Surrogate-model predictions

Task: estimate the ML-r2SCAN+rVV10 result for R32 Ni3Se2(01-12) on Pm-3m TmAu(110).
Answer: work per unit area to separate the interface into two free surfaces 2.22 J/m^2

Task: estimate the ML-r2SCAN+rVV10 result for Immm Nb3B4(101) on Fm-3m InTe(100).
Answer: work per unit area to separate the interface into two free surfaces 2.13 J/m^2

Task: estimate the ML-r2SCAN+rVV10 result for PuBr3-type DyCl3(001) covered by tetragonal CuAl2(101) (remark: this method failed a lab check: work of separation).
Answer: work per unit area to separate the interface into two free surfaces 0.38 J/m^2

Q: What does ML-r2SCAN+rVV10 give for Bi(0001) on Ti-ended Ti5Si3(0001) (Mn5Si3 structure) (remark: this method has passed no lab check, and failed one on pairs that react)?
A: The reversible work per unit area to separate the interface into two free surfaces is 2 J/m^2.

Q: What does ML-r2SCAN+rVV10 give for cubic PbTe(100) covered by cubic FeSi(110)?
A: The work per unit area to separate the interface into two free surfaces is 1.16 J/m^2.

Q: What does ML-r2SCAN+rVV10 give for Pmmn CuTe(001) on Pc Ag2ZnSiS4(010) (remark: this method failed a lab check: work of separation)?
A: The work per unit area to separate the interface into two free surfaces is 0.32 J/m^2.

Q: What does ML-r2SCAN+rVV10 give for tetragonal CaHCl(001) covered by cubic Yb(111) (remark: this method failed a lab check: work of separation)?
A: The work per unit area to separate the interface into two free surfaces is 0.34 J/m^2.

Task: estimate the ML-r2SCAN+rVV10 result for orthorhombic YSi(001) covered by hexagonal YB2(10-10).
Answer: work per unit area to separate the interface into two free surfaces 3.29 J/m^2

Task: estimate the ML-r2SCAN+rVV10 result for hexagonal Ru2B3(10-11) covered by cubic YbHg(111).
Answer: work per unit area to separate the interface into two free surfaces 2.57 J/m^2

Task: estimate the ML-r2SCAN+rVV10 result for MgCu2-type YNi2(110) covered by Mn5Si3-type Ti5Si3(10-10).
Answer: work per unit area to separate the interface into two free surfaces 4.69 J/m^2

Q: What does ML-r2SCAN+rVV10 give for Ta(110)/La2SiO5(100) (remark: this method failed a lab check: a work of adhesion's change between two substrates)?
A: The reversible work per unit area to separate the interface into two free surfaces is 1.53 J/m^2.

Task: estimate the ML-r2SCAN+rVV10 result for TiN(001)/zinc blende-type BN(110) (remark: this method failed its lab check).
Answer: reversible work per unit area to separate the interface into two free surfaces 1.06 J/m^2

Task: estimate the ML-r2SCAN+rVV10 result for body-centered cubic Li(100) covered by face-centered cubic Pd(111).
Answer: work per unit area to separate the interface into two free surfaces 3.06 J/m^2

Q: What does ML-r2SCAN+rVV10 give for MgCu2-type YNi2(100) covered by NaCl-type TbAs(100)?
A: The work per unit area to separate the interface into two free surfaces is 2.18 J/m^2.

Task: estimate the ML-r2SCAN+rVV10 result for cubic TbHg(100) covered by rhombohedral SrSn2As2(0001).
Answer: work per unit area to separate the interface into two free surfaces 1.65 J/m^2

Q: What does ML-r2SCAN+rVV10 give for Rh(001)/NbC(110) (remark: this method has passed no lab check, and failed one on pairs that react)?
A: The reversible work per unit area to separate the interface into two free surfaces is 5.14 J/m^2.

Q: What does ML-r2SCAN+rVV10 give for I4/mcm Ba3SiO5(001) on I-42d SiO2(001)?
A: The work per unit area to separate the interface into two free surfaces is 2.76 J/m^2.

Task: estimate the ML-r2SCAN+rVV10 result for orthorhombic PdSi(111) covered by hexagonal Mg(10-10).
Answer: work per unit area to separate the interface into two free surfaces 2.19 J/m^2

Q: What does ML-r2SCAN+rVV10 give for hexagonal LaCu2(10-11) covered by TiSi2(001) (Cmcm)?
A: The work per unit area to separate the interface into two free surfaces is 2.67 J/m^2.

Task: estimate the ML-r2SCAN+rVV10 result for orthorhombic LaFeO3(110) covered by trigonal Sc2C(0001) (remark: this method failed a lab check: work of separation).
Answer: work per unit area to separate the interface into two free surfaces 3.16 J/m^2

Task: estimate the ML-r2SCAN+rVV10 result for cubic SrHg(100) covered by monoclinic Nb2Se3(10-1).
Answer: work per unit area to separate the interface into two free surfaces 1.51 J/m^2

Task: estimate the ML-r2SCAN+rVV10 result for tetragonal AgLaOS(001) covered by body-centered cubic V(110) (remark: this method failed a lab check: work of separation).
Answer: work per unit area to separate the interface into two free surfaces 2.6 J/m^2

Q: What does ML-r2SCAN+rVV10 give for Im-3m Li(110) on P41212 Ti5Si4(001)?
A: The work per unit area to separate the interface into two free surfaces is 2.03 J/m^2.

Task: estimate the ML-r2SCAN+rVV10 result for trigonal ZrSe2(0001) covered by monoclinic BiVO4(11-1).
Answer: work per unit area to separate the interface into two free surfaces 0.31 J/m^2

Task: estimate the ML-r2SCAN+rVV10 result for zircon-type CaCrO4(100) covered by trigonal HfSe2(0001).
Answer: work per unit area to separate the interface into two free surfaces 0.3 J/m^2

Task: estimate the ML-r2SCAN+rVV10 result for Al3Sc(111)/Al-terminated Nb2AlC(0001) (remark: this method has passed no lab check, and failed one on pairs that react).
Answer: reversible work per unit area to separate the interface into two free surfaces 2.59 J/m^2

Q: What does ML-r2SCAN+rVV10 give for tetragonal CuInSe2(110) covered by orthorhombic Cr3C2(100) (remark: this method failed a lab check: work of separation)?
A: The work per unit area to separate the interface into two free surfaces is 2.37 J/m^2.

Q: What does ML-r2SCAN+rVV10 give for hexagonal NdGa2(10-12) covered by orthorhombic CaAg(111)?
A: The work per unit area to separate the interface into two free surfaces is 1.7 J/m^2.

Task: estimate the ML-r2SCAN+rVV10 result for tetragonal HfSiS(001) covered by CsCl-type TiTc(100).
Answer: work per unit area to separate the interface into two free surfaces 2.19 J/m^2

Q: What does ML-r2SCAN+rVV10 give for tetragonal Cu2WS4(001) covered by rhombohedral Zr3O(10-11) (remark: this method failed a lab check: work of separation)?
A: The work per unit area to separate the interface into two free surfaces is 1.82 J/m^2.

Task: estimate the ML-r2SCAN+rVV10 result for zircon-type TbAsO4(100) covered by scheelite ZrGeO4(112).
Answer: work per unit area to separate the interface into two free surfaces 1.75 J/m^2

Q: What does ML-r2SCAN+rVV10 give for F-43m BN(110) on Fd-3m Ca2Ta2O7(100)?
A: The work per unit area to separate the interface into two free surfaces is 1.29 J/m^2.